Rough figures, taken from calculations and perturbed at random

| formula | space group | system | functional | remark | result |
|---|---|---|---|---|---|
| low quartz (SiO2) | - | zirconium substituting for silicon paired with a Li_i interstitial | approximate HSE06 | the host may rearrange around Zr_Si–Li_i(-1); the host may rearrange around Li_i(-1) | binding energy (attraction positive) for Zr_Si(0) + Li_i(-1) → Zr_Si–Li_i(-1) 1.19 eV |
| diamond cubic Si | Fd-3m | arsenic on the silicon site beside an aluminum atom occupying a silicon site | approximate HSE06 | - | binding energy for E_F pinned at the conduction band's bottom 0.84 eV |
| polar orthorhombic HfO2 | - | one Al atom in place of a host Hf atom immediately neighbouring an interstitial H atom | approximate HSE06 | - | complex binding energy for total charge -2 -0.23 eV |
| beta-Ga2O3 | C2/m | substitutional Si on the Ga sublattice beside Al at a Ga site | approximate HSE06 | - | binding energy for E_F pinned at mid-gap 0.04 eV |
| tetragonal SrTiO3 | - | nearest-neighbour pair of Sc on the Ti sublattice and a single O vacancy | approximate HSE06 | sensitive to the host's soft mode; the perfect host can distort, which the reference lacks | Fermi-level-dependent binding energy at the host's own trapped hole's level -0.05 eV |
| bixbyite In2O3 | - | W_In substitution beside a Hf atom occupying an In site | approximate HSE06 | Hf_In–W_In(+4) may not be converged | binding energy with the Fermi level at mid-gap -1.19 eV |
| MgO | Fm-3m | B substituting for Mg paired with N substituting for O | approximate HSE06 | - | binding energy associated with B_Mg(-1) + N_O(-1) → B_Mg–N_O(-2) 1.36 eV |
| zinc-blende SiGe | - | B_Si-Sn_Ge complex, an ordered alloy | approximate HSE06 | B_Si–Sn_Ge(-1) can rearrange into a lower defect; B_Si(-1) can rearrange into a lower defect; Sn_Ge(0) can rearrange into a lower defect | equilibrium binding energy at mid-gap 0.17 eV |
| zinc-blende CdTe | - | Ga_Cd-In_Cd complex | approximate HSE06 | - | binding energy of the complex formed via Ga_Cd(+1) + In_Cd(+1) + 2 e⁻ → Ga_Cd–In_Cd(0) 0.15 eV |
| wurtzite GaN | - | Cd atom occupying a Ga site paired with Zn replacing a Ga atom | approximate HSE06 | - | binding energy, neutral complex from neutral partners 0.26 eV |
| zinc-blende GaAs | F-43m | Be substituting for Ga directly beside the H_i defect | approximate HSE06 | - | binding energy with pair and constituents neutral 2.41 eV |
| rhombohedral LaAlO3 | - | complex of Mg substituting for Al and the O vacancy | approximate HSE06 | - | binding energy (positive if they attract) (Mg_Al(-1) + v_O(+1) → Mg_Al–v_O(0)) -0.04 eV |
| 4H-SiC | - | Si vacancy beside a B_Si substitution | approximate HSE06 | B_Si–v_Si(0) can rearrange into a lower defect; B_Si–v_Si can rearrange into a lower defect; v_Si can rearrange into a lower defect | binding energy (positive if they attract) (Fermi level at the valence band's top) 0.49 eV |
| α-Al2O3 | - | Ca substituting for Al immediately neighbouring the La_Al substitutional defect | approximate HSE06 | - | charge-conserving binding energy for Ca_Al(+1) + La_Al(+1) → Ca_Al–La_Al(+2) 0.73 eV |
| wurtzite AlN | P63mc | one C atom in place of a host N atom and a single C atom replacing N side by side | approximate HSE06 | - | neutral complex dissociation energy 0.53 eV |
| beta-Si3N4 | - | Al on Si's site next to C on Si's site | approximate HSE06 | C_Si(-4) can rearrange into a lower defect; some electrons of C_Si(-4) may be the host's own; C_Si(-4) may not be converged | complex binding energy with E_F at the conduction band's bottom -1.36 eV |
| wurtzite ZnO | - | Ga_Zn substitution next to a V_Zn vacancy | approximate HSE06 | - | binding energy (attraction positive) for Ga_Zn(+1) + v_Zn(-2) → Ga_Zn–v_Zn(-1) 1.51 eV |
| monoclinic ZrO2 | P21/c | complex of a F atom occupying an O site and Ge replacing a Zr atom | approximate HSE06 | - | binding energy (positive if they attract) (between neutral defects) 1.51 eV |
| diamond-cubic Ge | - | Ga_Ge-H_i pair | approximate HSE06 | - | binding energy with the Fermi level at mid-gap 0.55 eV |
| hexagonal La2O3 | - | Al on La's site next to Zr on La's site | approximate HSE06 | - | complex binding energy for total charge +1 0.24 eV |
| 2H-MoS2 | P63/mmc | W on Mo's site next to a vacancy of Mo | approximate HSE06 | - | complex binding energy, W_Mo(0) + v_Mo(-1) → W_Mo–v_Mo(-1) 0.02 eV |
| cubic GaSb | - | complex of a Be atom occupying a Ga site and a V_Sb vacancy | approximate HSE06 | v_Sb can rearrange into a lower defect | binding energy, neutral complex from neutral partners 0.99 eV |
| zinc-blende ZnSe | F-43m | first-neighbour pair formed by the Cl-on-Se substitution and In occupying one Zn site | approximate HSE06 | - | binding energy (positive if they attract) (Cl_Se(+1) + In_Zn(+1) + 2 e⁻ → Cl_Se–In_Zn(0)) 0.61 eV |
| zircon-type HfSiO4 | - | B replacing a Si atom paired with N on the O site | approximate HSE06 | - | fixed-charge binding energy for B_Si(-1) + N_O(+4) → B_Si–N_O(+3) 4.59 eV |
| bixbyite Y2O3 | - | zirconium in place of one yttrium atom paired with a H_i interstitial | approximate HSE06 | - | binding energy of the pair in charge state -1 0.1 eV |
| InGaZnO4 | P2/m | F_O substitutional defect next to F at a site normally held by O, an ordered alloy | approximate HSE06 | - | energy lowering upon pairing, F_O(+1) + F_O(+1) → F_O–F_O(+2) -0.19 eV |
| Hf0.5Zr0.5O2 in hafnia's polar orthorhombic form, with Hf and Zr in alternate (001) planes | - | V_Hf vacancy next to an oxygen vacancy | approximate HSE06 | the host may rearrange around v_Hf–v_O(+1); the host may rearrange around v_Hf(-1); v_Hf can rearrange into a lower defect | association energy for v_Hf(-1) + v_O(+2) → v_Hf–v_O(+1) 1.72 eV |
| BN | F-43m | 1NN complex of C on the N sublattice with a single Mg atom replacing B | approximate HSE06 | - | binding energy (attraction positive) for C_N(+1) + Mg_B(0) → C_N–Mg_B(+1) 1.32 eV |
| zinc-blende InP | - | Cd_In-S_P pair | approximate HSE06 | - | binding energy in the neutral charge state 2 eV |
| zircon (ZrSiO4) | - | nearest-neighbor pair of interstitial H and F replacing an O atom | approximate HSE06 | - | reaction energy gain for F_O(+1) + H_i(-1) → F_O–H_i(0) 1.09 eV |
| alpha-BeO | - | 1NN complex of one F atom in place of a host O atom with a single F atom replacing O | approximate HSE06 | - | binding energy with pair and constituents neutral 2.44 eV |
| Si2N2O | Cmc21 | vacancy of O next to a vacancy of Si | approximate HSE06 | v_Si can rearrange into a lower defect | binding energy in the neutral charge state 3.11 eV |